Surrogate-model predictions for known or invented materials (not simulated directly):

With ML-r2SCAN+rVV10, we obtain for amorphous WAsSbTe (atomic ratio W:As:Sb:Te = 40:9:10:41) (remark: a learned potential made the glass) a density ρ of 9.22 g/cm^3.